A fitted model's guesses for real and hypothetical materials (not calculations)

| compound | space group | case | theory | remark | result |
|---|---|---|---|---|---|
| Nb2O5 | Pbam | - | ML-DFT (r2SCAN) | - | estimated bandgap 2.56 eV |
| Nb5Se2S2 | C2/m | - | ML-r2SCAN+rVV10 | - | G 64 GPa |
| a-Ta0.42La0.36Y0.15Si0.07O1.955 | - | - | ML-r2SCAN+rVV10 | a learned potential made the glass | ΔE_form -3.46 eV atom⁻¹ |
| bilayer of CoOCl | - | - | ML-r2SCAN+rVV10 | this method failed a lab check | work of adhesion 0.244 J/m^2 |
| CaGa2S4 | Fddd | interstitial H, in the growth that favours it most | ML-r2SCAN with HSE06 band edges | further charges may be stable | formation energy ΔEf with the Fermi level at the center of the bandgap 1.83 eV |
| MnZrHf2 | Cmcm | (112)-oriented surface | ML-DFT (r2SCAN) | - | E_vac − EF 3.78 eV |
| P2SeO6F2 | P-3 | - | ML-r2SCAN+rVV10 | - | K0 24.6 GPa |
| LaRh2Sn2 | P4/nmm | (101) surface | ML-DFT (r2SCAN) | - | E_vac − EF 3.36 eV |
| film of VRh on Si(001), with segregated Ti | - | - | ML-r2SCAN with HSE06 band edges | this method failed a lab check | n-SBH 0.53 eV |
| ZnScSi3 | P2/m | - | ML-DFT (r2SCAN) | - | unscreened plasma frequency 3.51 eV |
| KBa3RuO6 | R-3c | (01-15) surface, from the bulk band edges | ML-hybrid DFT (HSE06) | - | IP 4.10 eV |
| amorphous Ni79B21 | - | - | ML-DFT (r2SCAN) | a learned potential made the glass; the modulus is about 15% above a fully relaxed glass's | E 133 GPa |
| Cu3Mg6NaTe2S6 | Cc | - | ML-DFT (r2SCAN) | without LO-TO splitting | top zone-centre optical mode 373 cm^-1 |
| AlZnCa | Pnma | aluminum interstitial migration, path: the easiest | ML-r2SCAN on a learned potential's paths | - | E_mig 0.53 eV |
| Sn2Rb2Te3 | I213 | (110)-oriented surface, from the bulk band edges | ML-hybrid DFT (HSE06) | - | IP 4.08 eV |
| CoLiF6 | R-3 | - | ML-r2SCAN and HSE06 | - | high-frequency dielectric constant ε∞ 2.91 |